Provenance: each value below was estimated by a machine-learned model emulating the named method, and none was calculated or measured. Some random noise has been added.

The table lists the ML-predicted r2SCAN bulk-to-interface transfer energy (dopant energy at the best interface site minus that in the semiconductor) for interstitial hydrogen at the buried interface of YS (relaxed from COD 1539528)-covered Si(111) (remark: an idealized interface) as -1.14 eV.
Note on substitutional zinc on the Ge site sitting between the Sc₃Si₅ film and the Ge(001) surface (remark: an idealized interface): segregation energy (energy change on moving the dopant from inside the semiconductor to its most stable interface site) with ML-predicted r2SCAN is -0.9 eV.
For the segregation energy for a single oxygen interstitial at the interface of a-Zr₀.₇La₀.₃O₁.₈₅ on Si(001) (remark: an idealized interface; a learned potential made the glass), the ML-predicted r2SCAN value is about -1.5 eV.
If ML-predicted r2SCAN is used for an interface between Yb₃Ge₅ and Si(111) containing silver at an interstitial site (remark: an idealized interface), the resulting segregation energy per atom (most stable interface position minus a position inside the semiconductor) is about -0.82 eV.
The short answer is that the ML-predicted r2SCAN dopant segregation energy for a single cobalt interstitial at the boundary between Ge(111) and a film of ZrGe (remark: an idealized interface) is about -1.6 eV.
Within the ML-predicted r2SCAN approximation, the minimum segregation energy (interface minus semiconductor interior, at the most favourable site) for a substitutional gallium atom at the interface of GdSi (FeB type) on SiGe(001) (remark: an idealized interface) takes the value about -0.57 eV.
The predicted bulk-to-interface segregation energy for one zirconium atom in an interstitial position at the La/Si(110) interface (remark: an idealized interface), using ML-predicted r2SCAN, is -2.40 eV.
